These calculated values have been blurred a little, so none is exact

At the approximate HSE06 level, one Be atom in place of a host C atom directly beside Si substituting for C in diamond shows a binding energy (positive if they attract) (Be_C(-2) + Si_C(0) → Be_C–Si_C(-2)) of -2.23 eV.

According to approximate HSE06, the V_O-H_i complex in bixbyite Y2O3 (remark: the atom fills the vacancy) has a binding energy for all-neutral constituents of 3.27 eV.

According to approximate r2SCAN, the 0 state of the interstitial Cr atom in SiC (P63mc) (4H) (remark: At the highest saddle the closed shell isn't the lowest electronic state; If the spin changes on the way, to 2 unpaired electrons, the barrier in r2SCAN in the smaller cell could be as low as 3.01 eV; If the spin changes on the way, to 4 unpaired electrons, the barrier in r2SCAN could be as low as 2.60 eV; If the spin changes on the way, to 4 unpaired electrons, the barrier in HSE06 could be as low as 2.50 eV) has a migration barrier (within the (0 0 1) plane) of 3.35 eV.

According to approximate HSE06, an empty N lattice site with a single B vacancy as its nearest neighbour in hexagonal BN (remark: the host may rearrange around v_B–v_N(-2); v_B(-3) may not be converged; v_B can rearrange into a lower defect) has a binding energy for E_F pinned at the conduction band's bottom of 3.86 eV.

At the approximate HSE06 level, the nearest-neighbour configuration of interstitial H and As substituting for Te in cubic CdTe shows a pair binding energy (As_Te(-1) + H_i(+1) → As_Te–H_i(0)) of 1.02 eV.

According to approximate HSE06, a H interstitial beside the Sc vacancy in bixbyite Sc2O3 has a binding energy of the complex formed via v_Sc(-3) + H_i(-1) → v_Sc–H_i(-4) of -0.74 eV.

At the approximate HSE06 level, the S_O-Zr_Si pair in α-quartz SiO2 shows a thermodynamic charge transition level (0/-1) from the valence band of 7 eV.

At the approximate HSE06 level, an Au_Si substitution next to a S atom occupying a Si site in diamond cubic Si shows a +1/0 level, VBM-referenced of 0.55 eV.

According to approximate HSE06, the H_i defect and substitutional Nb on the Ti site side by side in rutile TiO2 (P42/mnm) (remark: sensitive to the host's soft mode) has a E(+2/0) − E_VBM of 3.11 eV.

According to approximate HSE06, the Sn_Hf-H_i pair in monoclinic HfO2 (P21/c) has an energy lowering upon pairing, Sn_Hf(0) + H_i(+1) → Sn_Hf–H_i(+1) of 0.09 eV.

At the approximate HSE06 level, the F_O-N_O complex in monoclinic ZrO2 (remark: F_O–N_O(+6) may not be converged; F_O–N_O(+5) may not be converged) shows a +6/+5 thermodynamic level (from VBM) of 0.65 eV.

According to approximate r2SCAN, the interstitial B atom in charge state +3 in SnO2 (rutile) has an energy barrier for diffusion (excluding formation) (along [0 0 1]) of 0.69 eV.

At the approximate HSE06 level, the first-neighbour pair formed by P occupying one Si site and the Hf vacancy in HfSiO4 (I41/amd) (remark: P_Si–v_Hf can rearrange into a lower defect) shows a binding energy (positive if they attract) (between neutral defects) of 5.71 eV.

At the approximate HSE06 level, interstitial H next to interstitial O in crystalline InGaZnO4, with Ga and Zn ordered in rows shows a transition level above valence band (+1/-1) of 1.68 eV.

According to approximate HSE06, a nearest-neighbor pair of Si substituting for Hf and a C atom occupying an O site in HfZrO4 (Pc) (an ordered alloy) (remark: the host may rearrange around C_O–Si_Hf(+6); C_O–Si_Hf(+6) may not be converged; the host may rearrange around C_O(+6); C_O(+6) may not be converged) has a stabilization energy of the pair in C_O(+6) + Si_Hf(0) → C_O–Si_Hf(+6) of 2.51 eV.

According to approximate HSE06, O on N's site next to Si on Ga's site in wurtzite GaN (P63mc) has a neutral binding energy of -0.07 eV.

At the approximate HSE06 level, the first-neighbour pair formed by the O_S substitutional defect and the F-on-S substitution in 2H-MoS2 shows a charge-neutral pair binding energy of 0.51 eV.

According to approximate HSE06, a missing oxygen atom beside magnesium at an indium site in bixbyite In2O3 has a transition level above valence band (+2/+1) of 0.83 eV.

According to approximate HSE06, a single O vacancy in the first coordination shell of S occupying one O site in wurtzite ZnO has a fixed-charge binding energy for S_O(0) + v_O(+2) → S_O–v_O(+2) of 0.46 eV.

According to approximate HSE06, indium in place of one germanium atom paired with tin on the germanium site in diamond-cubic Ge has a E_B (neutral) of -0.01 eV.

According to approximate HSE06, a N_O substitution beside a Hf_Al substitution in sapphire (Al2O3) has an association energy for Hf_Al(0) + N_O(-1) → Hf_Al–N_O(-1) of 0.31 eV.

According to approximate HSE06, the nearest-neighbour pair of a single Zn atom replacing Ga and Ge occupying one Ga site in β-Ga2O3 has an equilibrium binding energy at mid-gap of -0.03 eV.

At the approximate HSE06 level, B on Si's site next to Sn on Ge's site in SiGe, ordered as zinc blende (the real alloy is random) (remark: B_Si–Sn_Ge(-1) can rearrange into a lower defect; B_Si(-1) can rearrange into a lower defect; Sn_Ge(0) can rearrange into a lower defect) shows a binding energy (positive if they attract) (B_Si(-1) + Sn_Ge(0) → B_Si–Sn_Ge(-1)) of 0.25 eV.

At the approximate r2SCAN level, interstitial Mg atoms carrying total charge +2 in rhombohedral LaAlO3 (remark: 2 of the search's elastic bands or relaxations gave no result, which could hide a lower path) shows a migration barrier (in all three dimensions) of 0.4 eV.

According to approximate HSE06, Ar on interstitial sites with charge 0 in Si3N4 (P63/m) (β-phase) has a migration barrier (along [0 0 1]) of 0.36 eV.

At the approximate HSE06 level, silicon replacing an arsenic atom beside substitutional sulfur on the arsenic sublattice in cubic GaAs shows a binding energy (positive if they attract) (between neutral defects) of 1.87 eV.

According to approximate HSE06, substitutional Zr on the Al sublattice beside substitutional Ge on the Al sublattice in 2H-AlN (remark: the host may rearrange around Ge_Al–Zr_Al(-2)) has a complex binding energy, Ge_Al(-1) + Zr_Al(-1) → Ge_Al–Zr_Al(-2) of 1.21 eV.

At the approximate HSE06 level, Co on interstitial sites [+1] in zinc-blende InP (unpaired electrons: 2) (remark: The search reached its limit of time before it had tried every likely hop, so a lower path is likelier than usual) shows a migration barrier (in all three dimensions) of 0.58 eV.